A fitted model's guesses for possibly hypothetical materials

| compound | symmetry | method | colour CIELAB (L*) |
|---|---|---|---|
| Ca2Pd6AsSn | C2/m | ML-DFT (r2SCAN) | 78 |
| Mg₅Sn₂P | Pbam | ML-DFT (r2SCAN) | 79 |
| La₃Ni₃Al₈ | C2/m | ML-DFT (r2SCAN) | 80 |
| Ca₃Nd₆Ga₂₀Ni₈Ir₉ | P6₃/mmc | ML-DFT (r2SCAN) | 77 |
| Sr₂ScRh₄P₃ | P-4m2 | ML-DFT (r2SCAN) | 72 |
| SrPdSnP | P4/nmm | ML-DFT (r2SCAN) | 76 |
| OTi2In | P63/mmc | ML-DFT (r2SCAN) | 79 |
| CaZn₅Ru₂ | Immm | ML-DFT (r2SCAN) | 82 |
| Li₂Sm₂Zn₁₅ | R-3m | ML-DFT (r2SCAN) | 81 |
| IrPt2Cu | R-3m | ML-DFT (r2SCAN) | 88 |
| CuPdTe₃ | P2₁/m | ML-r2SCAN+rVV10 | 84 |
| Ca₃PtGa₃ | C2/m | ML-DFT (r2SCAN) | 80 |
| Ta₃Ti₆PN₁₁ | Cmcm | ML-DFT (r2SCAN) | 62 |
| La₂ScIr₄Sb₃ | P-4m2 | ML-DFT (r2SCAN) | 71 |
| Pt₁₁Ga₅ | P2/m | ML-DFT (r2SCAN) | 81 |
| Y₂CuSi₂B | P6₃/mmc | ML-DFT (r2SCAN) | 73 |
| YAuGa | P-6m2 | ML-DFT (r2SCAN) | 77 |
| YAl₂Sn₂ | P4/mmm | ML-DFT (r2SCAN) | 87 |
| CaBiZn₂ | P4/mmm | ML-DFT (r2SCAN) | 86 |
| La₃Ir₂Pt₂Ni₄ | Immm | ML-DFT (r2SCAN) | 80 |
| V₃In₅ | Cmcm | ML-DFT (r2SCAN) | 78 |
| YAu6In | C2/m | ML-DFT (r2SCAN) | 86 |
| Rh₅AgMg₆ | Immm | ML-DFT (r2SCAN) | 81 |
| Ba₃Y₇In₄ | C2/m | ML-DFT (r2SCAN) | 76 |